Predictions of a model fitted to DFT for known or invented materials

[ML-DFT (r2SCAN)] trigonal Zn8MoTa3 (space group P3m1): ε2^inter(2 eV) = 21.7
[ML-DFT (r2SCAN)] La6Nb4In3Si3Mo8 (space group P-62m): ε2^inter(2 eV) = 25.9